These calculated values have been blurred a little, so none is exact

approximate HSE06 predicts that a P_{C}-B_{C} pair in diamond (carbon) has a binding energy of the complex (p-type limit, E_F = E_v, positive means attraction) of 0.94 eV. approximate HSE06 predicts that a Cᵢ-P_{Si} pair in elemental silicon has a binding energy of the complex (neutral defects, positive means attraction) of 0.88 eV. approximate HSE06 gives La on Zr's site next to N on O's site in HfZrO4 (Pc) (an ordered alloy) a binding energy of the complex (La_{Zr}′ + N_{O}• ⇌ (La_{Zr}–N_{O})×, positive means attraction) of 0.51 eV. approximate HSE06 predicts that Mg on Al's site next to Zn on Al's site in wurtzite AlN (P63mc) has a binding energy of the complex (Mg_{Al}× + Zn_{Al}• ⇌ (Mg_{Al}–Zn_{Al})•, positive means attraction) of -0.18 eV. approximate HSE06 predicts that a Ta_{Hf}-C_{O} pair in monoclinic hafnium dioxide has a binding energy of the complex (C_{O}′′ + Ta_{Hf}• ⇌ (C_{O}–Ta_{Hf})′, positive means attraction) of 1.06 eV. approximate HSE06 predicts that a Mo_{In}-Al_{In} pair in c-indium sesquioxide has a binding energy of the complex (Al_{In}× + Mo_{In}••• ⇌ (Al_{In}–Mo_{In})•••, positive means attraction) of 0.1 eV. approximate HSE06 gives a C_{Ga}-C_{Ga} pair in gallium(III) nitride a binding energy of the complex (n-type limit, E_F = E_c, positive means attraction) of 2.95 eV. approximate HSE06 gives an Oᵢ-Ti_{Zr} pair in monoclinic zirconium oxide (remark: the host may rearrange around Ti_Zr(+2)) a binding energy of the complex (Fermi level at the host's own trapped hole's level, positive means attraction) of -0.4 eV.